Estimates, from a fitted model

# ML-estimated forbidden gap [electron volts]; ML-estimated volume per atom [Å³ per atom]; ML-estimated incompressibility [GPa]
Rb4Sr2MoO6 is 1.59 20 46.6
K$_6$Ta$_{1.58}$Rh$_{2.42}$S$_{25}$ is 1.74 24 20.3
Mn$_3$Ba$_2$O$_8$ is 1.72 13.3 113
P6$_3$mc CN$_{0.25}$Si$_{0.75}$ is 3.62 9.8 217
CsBiCuS$_2$ is 1.04 27 30.9
VAgSe2O7 is 2.43 13.6 41.3
Gd6RuN12 is 0.91 13.4 148
Cs1.92Rb0.08WBr6 is 1.42 34 12.6